These calculated values have been blurred a little, so none is exact.

Method: approximate HSE06 hybrid DFT; property: binding energy for (C_{Ge}–N_{Ge})^{0} formed from C_{Ge}^{0} + N_{Ge}^{0} (positive = bound); structure: a C–N defect pair (CGe–NGe) in diamond-cubic germanium (Fd-3m, No. 227); value: 0.8 eV.
The binding energy for n-type limit, EF = Ec (positive = bound) for a Cl–H defect pair (Cl_{C}–H_{i}) in 4H-silicon carbide, according to approximate HSE06 hybrid DFT, is 0.8 eV.
With approximate r2SCAN meta-GGA, the binding energy for (Mg_{Al}–V_{La})^{-3} formed from Mg_{Al}^{-1} + V_{La}^{-2} (positive = bound) for Mg on Al's site next to a vacancy of La in rhombohedral LaAlO3 (R-3c) is about -0.15 eV.
The entry for an In–Mg defect pair (InHf–MgHf) in monoclinic hafnium oxide (remark: the host may rearrange around In_Hf–Mg_Hf(+1); the host may rearrange around Mg_Hf(+1)) records the approximate HSE06 hybrid DFT binding energy for (In_{Hf}–Mg_{Hf})^{+1} formed from In_{Hf}^{0} + Mg_{Hf}^{+1} (positive = bound) as 1.16 eV.
When a C–Mg defect pair (CO–MgHf) in m-hafnium oxide is treated with approximate PBE0, the binding energy for (C_{O}–Mg_{Hf})^{-4} formed from C_{O}^{-2} + Mg_{Hf}^{-2} (positive = bound) is about -1.83 eV.
[approximate r2SCAN meta-GGA] The binding energy for (V_{Hf}–V_{O})^{-6} formed from V_{Hf}^{-4} + V_{O}^{-2} (positive = bound) for a hafnium–oxygen divacancy (VHf–VO) in o-hafnium oxide (Pca2_1, No. 29) (remark: v_Hf–v_O(-6) may not be converged; v_Hf(-4) may not be converged; v_Hf can rearrange into a lower defect) is -0.5 eV.
In the approximate HSE06 hybrid DFT description of a Hf–Mg defect pair (HfAl–MgAl) in rhombohedral lanthanum aluminate (R-3c, No. 167), the binding energy for (Hf_{Al}–Mg_{Al})^{0} formed from Hf_{Al}^{+1} + Mg_{Al}^{-1} (positive = bound) is about 0.4 eV.
The short answer is that the approximate HSE06 hybrid DFT binding energy for p-type limit, EF = Ev (positive = bound) for a Cl–Nb defect pair (ClS–NbMo) in 2H-molybdenum disulfide (P6_3/mmc, No. 194) is 0.53 eV.
For C on O's site next to W on Hf's site in monoclinic HfO2 (P21/c) (remark: C_O–W_Hf can rearrange into a lower defect), the binding energy for (C_{O}–W_{Hf})^{0} formed from C_{O}^{-1} + W_{Hf}^{+1} (positive = bound) at the approximate PBE0 level of theory is about 3.14 eV.
Within approximate HSE06 hybrid DFT, the binding energy for (C_{Si}–V_{Si})^{0} formed from C_{Si}^{0} + V_{Si}^{0} (positive = bound) for a C–vacancy defect pair (CSi–VSi) in 4H-silicon carbide (remark: C_Si–v_Si can rearrange into a lower defect; v_Si can rearrange into a lower defect) comes to 0.05 eV.
This section concerns an As–Ge defect pair (AsSi–GeSi) in 4H-silicon carbide (P6_3mc, No. 186), whose binding energy for EF = Ev + Eg/2 (positive = bound) in approximate HSE06 hybrid DFT is about 0.05 eV.
Going by approximate HSE06 hybrid DFT, the binding energy for (F_{O}–Y_{Al})^{+1} formed from F_{O}^{+1} + Y_{Al}^{0} (positive = bound) for a F–Y defect pair (FO–YAl) in alpha-alumina (R-3c, No. 167) should be 0.1 eV.
For a Ti–H defect pair (Ti_{Mg}–H_{i}) in periclase (magnesium oxide), the binding energy for (Ti_{Mg}–H_{i})^{+1} formed from Ti_{Mg}^{0} + H_{i}^{+1} (positive = bound) at the approximate r2SCAN meta-GGA level of theory is about 1.5 eV.
This section concerns F at the C position adjacent to vanadium at the Si position in 4H-silicon carbide, whose binding energy for (F_{C}–vanadium_{Si})^{+2} formed from F_{C}^{+1} + vanadium_{Si}^{+1} (positive = bound) in approximate HSE06 hybrid DFT is about 1.74 eV.
What does approximate HSE06 hybrid DFT give for the binding energy for p-type limit, EF = Ev (positive = bound) of a F–vacancy defect pair (FO–VO) in cassiterite (tin dioxide)? -0.5 eV.
For a Ba–vacancy defect pair (BaHf–VO) in monoclinic hafnium oxide (P2_1/c, No. 14), the approximate r2SCAN meta-GGA binding energy for (Ba_{Hf}–V_{O})^{-3} formed from Ba_{Hf}^{-2} + V_{O}^{-1} (positive = bound) is about 0.4 eV.
